Estimates from a network trained on simulations for known or invented materials (not first-principles results):

the Ge/Si₀.₄₆₈₇₅Ge₀.₄₃₇₅Sn₀.₀₉₃₇₅ heterojunction, strained to Si (110) was studied in ML-HSE06 with spin–orbit coupling (remark: this method failed a lab check), where its ΔEv (Ge relative to Si₀.₄₆₈₇₅Ge₀.₄₃₇₅Sn₀.₀₉₃₇₅) equals 0.29 eV.
Within ML-HSE06 with spin–orbit coupling, Al0.125Ga0.875As0.875Sb0.125/GaAs0.375P0.625 on GaAs(001) (remark: this method failed a lab check) is found to have a ΔEv (Al₀.₁₂₅Ga₀.₈₇₅As₀.₈₇₅Sb₀.₁₂₅ relative to GaAs₀.₃₇₅P₀.₆₂₅) of 0.32 eV.